Estimates, from a fitted model

For each compound: ML-estimated static relative permittivity; ML-estimated energy gap [eV]; ML-estimated enthalpy of formation [eV/atom]; ML-estimated volume modulus [GPa]; ML-estimated shear modulus [GPa]
CeO6SiSr2 = 15 3.56 -3.47 120 56
Ba5P2S15Ta2 = 12 2.53 -1.54 31 17.0
SrTeMnO6 = 11 2.36 -2.03 100 49.9
CuF3Rb = 7.0 3.24 -2.39 49 26.7
KLiO = 10 4.05 -1.64 41 19.9
C2Dy5Nb3O19 = 16 4.31 -3.16 150 58
H6NiO9SSi = 5.5 4.93 -1.54 52 31.3
PdO0.99N0.01 = 13 0.89 -0.60 180 41.0